{"formula": "ordered AgI0.75Cl0.25", "sg": "I-42m", "xc": "ML-r²SCAN+rVV10", "hole effective mass [m_e]": 1.08}
{"formula": "AlSbO4·H2O", "sg": "P-1", "xc": "ML-DFT-r2SCAN", "hole effective mass [m_e]": 4.1}